mullite-type Bi$_2$Ga$_4$O$_9$ was studied in ML-r²SCAN+U (remark: without LO-TO splitting), where its highest zone-center phonon equals 853 cm-1.

The (01$\bar{1}$2) surface of CdIn$_5$Sn$_2$O$_{12}$ (R3) was studied in ML-r2SCAN meta-GGA, where its surface energy equals 0.81 J/m2.

The (120) surface of ordered CaZr$_{0.25}$Ti$_{0.75}$SiS$_5$ (P$\bar{1}$) was studied in ML-r2SCAN meta-GGA, where its ionization potential equals 6.16 eV.

Li5NiSc6O13 (P-6m2) was studied in ML-r²SCAN+U, where its predicted band gap equals 0.75 eV.

amorphous Y$_2$O$_3$-MgO-SiO$_2$-Ta$_2$O$_5$ (molar ratio 28.4:50:14.9:6.8) was studied in ML-HSE06 hybrid DFT (remark: a learned potential made the glass), where its predicted gap with tail states equals 5.09 eV.

a Hf$_2$Ga contact on CdSe(000$\bar{1}$) was studied in ML-r2SCAN meta-GGA, where its interface energy equals -0.34 J/m².

BaSrRuH$_6$ (F$\bar{4}$3m) was studied in ML-r²SCAN, quasi-harmonic to first order, where its mean linear thermal expansion at 300 K by r2SCAN equals 17.3 10⁻⁶/K.

Na(110)/O-terminated delafossite-structured PtCoO$_2$(0001) was studied in ML-r²SCAN+rVV10 (remark: this method failed a lab check), where its work of separation equals 2.50 J/m².

The (110) surface of InB$_2$As$_3$ (Cmc2$_1$) was studied in ML-RPBE, where its adsorption energy of H by RPBE equals 0.23 eV.

a film of F$\bar{4}$3m InP(110) on P6$_3$/mmc CaIn$_2$P$_2$(10$\bar{1}$0) was studied in ML-r²SCAN+rVV10 with HSE06 band edges, where its valence offset (film less substrate) equals -1.53 eV.

Within ML-r2SCAN meta-GGA, a neutral As vacancy in Ru2GaAs (P21) (As-rich) is found to have a formation energy of 2.96 eV.

The (001) surface of TaNi$_2$B$_4$ (Immm) was studied in ML-r2SCAN meta-GGA, where its surface energy equals 2.13 J/m2.

amorphous S$_{61}$Ge$_{28}$As$_{11}$ was studied in an ML model of a learned potential, where its density equals 2.80 g/cm³.

Cs$_3$ScSiPdO$_7$ (Pnma) was studied in ML-r2SCAN meta-GGA, where its hole mass equals 7.8 m_e.

Within ML-r²SCAN+rVV10 with HSE06 band edges, a film of F$\bar{4}$3m YNiSb(110) on I4/mmm CsAuCl$_3$(112) is found to have a valence offset (film less substrate) of 0.76 eV.

a Zr$_2$Si contact on InGaP$_2$(110) was studied in ML-r2SCAN meta-GGA, where its interface energy equals 0.01 J/m².

The (001) surface of Al$_2$Au$_5$Zn$_5$ (Pmmm) was studied in ML-r2SCAN meta-GGA, where its surface energy equals 0.93 J/m2.

A Cr$_{\mathrm{Sn}}$ center in BaAu$_2$SnS$_4$ (C222$_1$) (under the most favorable growth conditions for the defect) was studied in ML-r²SCAN+rVV10 with HSE06 band edges (remark: further charges may be stable), where its formation energy with Fermi level in mid gap equals 1.25 eV.

Within ML-r²SCAN with hybrid band edges, amorphous La2O3 on SiGe (remark: a learned potential made the glass; this method failed a lab check) is found to have an electron barrier of 2.15 eV.

C1 Co2 Sc1 Sn2 Y1 (Cm) was studied in ML-HSE06 hybrid DFT, where its predicted band gap equals 0.00 eV.

P6$_3$/mmc Ti$_2$GaN(0001) deposited on R$\bar{3}$m Bi$_2$Te$_2$S(0001) was studied in ML-r²SCAN+rVV10 (remark: this method failed a lab check), where its work of separation equals 2.29 J/m².

I$\bar{4}$2d ZnSiAs$_2$(110) deposited on P6$_3$/mmc VP(10$\bar{1}$0) was studied in ML-r²SCAN+rVV10 (remark: this method failed a lab check), where its work of separation equals 1.32 J/m².

amorphous Si63K26Co11 oxide was studied in ML-r2SCAN meta-GGA (remark: a learned potential made the glass), where its static dielectric constant equals 5.71.

Within ML-r²SCAN+rVV10, Mg2SeS (R3m) is found to have a mean lattice thermal conductivity with one isotope of each element at 300 K by the Boltzmann equation in r2SCAN of 20.5 W/(m K).